Approximate values: calculated results with some random noise added.

The approximate r2SCAN functional places the binding energy (positive if they attract) (Mg_Si(-2) + H_i(+1) → Mg_Si–H_i(-1)) for the (Mg_Si–H_i) defect complex in quartz (SiO2) (P3221) at 3.34 eV.
The approximate HSE06 binding energy (positive if they attract) (Nb_Hf(+1) + S_O(+2) → Nb_Hf–S_O(+3)) for the (Nb_Hf–S_O) defect complex in baddeleyite-type HfO2 (remark: a level of Nb_Hf–S_O may be missing) is about -0.44 eV.
Note that the approximate PBE0 binding energy (positive if they attract) (v_O(+1) + v_O(+2) → v_O–v_O(+3)) for the (V_O–V_O) defect complex in monoclinic HfO2 (P21/c) is -0.32 eV.
For the (Si_In–Sn_In) defect complex in CuAu-type In0.5Ga0.5As (ordered alloy), we find the approximate HSE06 binding energy (positive if they attract) (Fermi level at mid-gap) to be -0.57 eV.
For the (Si_Hf–Ti_Hf) defect complex in monoclinic HfO2 (P21/c), the binding energy (positive if they attract) (Si_Hf(0) + Ti_Hf(-1) → Si_Hf–Ti_Hf(-1)) at the approximate HSE06 level of theory is 0.53 eV.
In the case of the (C_O–V_O) defect complex in cubic In2O3 (remark: the host may rearrange around C_O–v_O(+4)), the binding energy (positive if they attract) (C_O(+2) + v_O(+2) → C_O–v_O(+4)) from approximate HSE06 is -0.30 eV.
In this work, the binding energy (positive if they attract) (F_C(+3) + Mg_Si(-2) → F_C–Mg_Si(+1)) for the (F_C–Mg_Si) defect complex in 4H-SiC (P63mc) at the approximate HSE06 level is about 4.15 eV.
When the (Li_Al–Mg_Al) defect complex in w-AlN is treated with approximate r2SCAN, the binding energy (positive if they attract) (Li_Al(0) + Mg_Al(-1) → Li_Al–Mg_Al(-1)) is about 0.3 eV.
